Cu3Ta2Cr in Cmmm | ML-DFT-r2SCAN | P-wave velocity VP: 4.68 km s⁻¹
Y3ScSe6 in R-3, temperature: 300 K | ML-r²SCAN+rVV10 | frequency at which the normalised accumulated lattice thermal conductivity reaches 90%: 94 1/cm